Values estimated by a neural network for real and hypothetical materials (not simulated directly)

amorphous Ga7Ge6Sb4Te83; an ML model of a learned potential; density: 5.64 g cm⁻³
amorphous germanium-selenium-sulfur (14 at.% Ge, 41 at.% Se and 45 at.% S); an ML model of a learned potential; density: 3.08 g cm⁻³
amorphous As37Te21S34Se8; an ML model of a learned potential; density: 4.01 g cm⁻³
a-Si23.4La14.9O46.9N14.8; an ML model of a learned potential; density: 4.33 g cm⁻³
a-Si22.7Al15.8O46.8N14.8; an ML model of a learned potential; density: 2.67 g cm⁻³
amorphous Ti/Mg-doped SiO2 (15 cation % Ti and 6 cation % Mg); an ML model of a learned potential; density: 2.32 g cm⁻³
a-Ti19.9Si8.9Y5.5O65.8; an ML model of a learned potential; density: 3.91 g cm⁻³
a-Si17.9Mg17.9Al2.4Ti1.6O60.3; an ML model of a learned potential; density: 2.63 g cm⁻³
amorphous gallium-antimony-sulfur (40 at.% Ga, 15 at.% Sb and 45 at.% S); an ML model of a learned potential; density: 4.06 g cm⁻³
amorphous Mg-doped Ga2O3 (23 cation % Mg); an ML model of a learned potential; density: 4.00 g cm⁻³
amorphous Ge17As19Si11Te53; an ML model of a learned potential; density: 4.90 g cm⁻³
amorphous gallium-sulfur (38 at.% Ga and 62 at.% S); an ML model of a learned potential; density: 3.23 g cm⁻³
a-Si21.1Sr12.3Y8.9O37.5N20.2; an ML model of a learned potential; density: 3.86 g cm⁻³
amorphous germanium-silicon-arsenic-tellurium (10 at.% Ge, 17 at.% Si, 4 at.% As and 69 at.% Te); an ML model of a learned potential; density: 4.78 g cm⁻³
amorphous scandium-germanium-selenium-sulfur (11 at.% Sc, 41 at.% Ge, 25 at.% Se and 23 at.% S); an ML model of a learned potential; density: 4.06 g cm⁻³
amorphous gallium-tellurium-sulfur (40 at.% Ga, 11 at.% Te and 49 at.% S); an ML model of a learned potential; density: 3.75 g cm⁻³